Machine-learning estimates for real and hypothetical materials.

formula & space group & case & method & remark & result \\
\hline
SrMoO6W & P21/c & Li-on-Sr substitution & ML-r2SCAN with HSE06 band edges & further charges may be stable & transition level above valence band (0/-1) 0.86 eV \\
LaAl0.75Sc0.25O3/KTaO3 interface, strained to BaHf0.75Sn0.25O3 (001) & - & - & an ML model of a dielectric-dependent hybrid + SOC & this method failed a lab check & electron barrier from the first layer into the second -2.06 eV \\